1. Pnma Ca3AsN(100) on Pbcn MgTe2O5(001): ML-r2SCAN+rVV10 with HSE06 band edges valence offset (film less substrate) 1.5 eV
2. Cd (0001)/1L-BiOCl junction: ML-r2SCAN+rVV10 with HSE06 band edges (remark: this method failed a lab check) electron barrier -0.4 eV
3. Ca3Mg11 in Immm, (001) surface: ML-r2SCAN+rVV10 work function 3.3 eV
4. Co4RhPt in Cmcm, No. 63: ML-r2SCAN plasma frequency 5.3 eV
5. VPt8 in I4/mmm, V and Pt on each other's sites, charge: 0: ML-r2SCAN energy to exchange two nearby atoms 0.8 eV
6. ZnxCd1−xSe (x = 0.875)–InxAl1−xP (x = 0.3125) heterointerface, (001) orientation, at the in-plane lattice constant of Zn0.875Cd0.125Se: ML-HSE06 with spin–orbit coupling (remark: this method failed a lab check) hole barrier from the first layer into the second -0.2 eV
7. a-SiTaOx (Si:Ta = 82:18): ML-r2SCAN+rVV10 (remark: a learned potential made the glass) density 3.2 g/cm³
8. amorphous SiO2/HfO2 stack with an oxide layer whose cations are 50% silver and 50% ytterbium: ML-r2SCAN (remark: a learned potential made the glass; this method failed a lab check; the HfO2 is largely crystalline) threshold shift -0.79 V
9. KNaTe in Pnma, Mg on Na's site: ML-DD-RSH-CAM (remark: further charges may be stable) transition level above valence band (+1/0) 3.7 eV
10. Ru11IrO48 in C2: ML-r2SCAN+rVV10 energy of formation -0.6 eV/atom
11. Au(111) on CaF2(111) (fluorite structure): ML-r2SCAN+rVV10 with HSE06 band edges electron barrier 4.8 eV
12. MgRu2GeC in Cmcm, No. 63: ML-r2SCAN predicted band gap 0.0 eV
13. Pt solute in hcp Co at 600 K: ML-r2SCAN free energy of segregation to grain boundaries -0.2 eV
14. Cs7S2Cl3 in Cc, No. 9: ML-HSE06 predicted band gap 3.0 eV
15. amorphous B48Nb38N7Ti7: ML-r2SCAN (remark: a learned potential made the glass) density 6.7 g/cm³
16. Ag2CuPO4 in I-4, Ag vacancy: ML-HSE06 (remark: further charges may be stable) transition level above valence band (0/-1) 0.4 eV
17. Nb2O5 (100) on a K2HgO2 (001) substrate: ML-r2SCAN+rVV10 with HSE06 band edges valence offset (film less substrate) -2.6 eV
18. Mn3Co4As in I4/mmm: ML-PBEsol with spin–orbit coupling phonon-limited resistivity at 300 K 37 μΩ cm
19. Nb2WSe5I6 in C2, (100) surface: ML-r2SCAN+D4 ionization energy 5.6 eV
20. YVO4 in I4122, No. 98: ML-r2SCAN+U and HSE06 static permittivity 11
21. TaNiPd2 in Pmmn, No. 59: ML-r2SCAN bulk modulus 231 GPa
22. Al4Sb2AsP in P-4m2: ML-r2SCAN hole mass 0.4 m_e
23. TaRuAs in F-43m, No. 216, Se atom occupying an As lattice site: ML-DD-RSH-CAM (remark: further charges may be stable) transition level above valence band (+1/0) 1.3 eV
24. amorphous Si53Sr33Y14 oxide: an ML model of a learned potential density 3.5 g/cm³
25. Nb2SiC in C2/m, No. 12: ML-PBEsol phonon-limited resistivity at 300 K 25 μΩ cm
26. GaAs1−xPx (x = 0.0625)–In0.375Al0.3125Ga0.3125P heterointerface, (001) orientation, at the in-plane lattice constant of GaAs0.8125P0.1875: ML-HSE06 with spin–orbit coupling (remark: this method failed a lab check) electron barrier from the first layer into the second 0.1 eV
27. CaIr2As2 in P3221, No. 154, (0001) surface plane, from the bulk band edges: ML-r2SCAN ionization energy 4.4 eV
28. Ba7CaTa32O88 in P312: ML-r2SCAN+U and HSE06 static permittivity 22
29. SnZrO4 in P2/c, No. 13, (10-1) surface plane, from the bulk band edges: ML-HSE06 ionization energy 8.2 eV
30. amorphous B40Ni22Si20Ti18 oxide: ML-r2SCAN (remark: a learned potential made the glass) static dielectric constant 7.1
31. AgGe4Al3 in C2/m, No. 12: ML-r2SCAN predicted band gap 0.0 eV
32. V (110)/LaPO4 (010): ML-r2SCAN+rVV10 with HSE06 band edges electron barrier 2.8 eV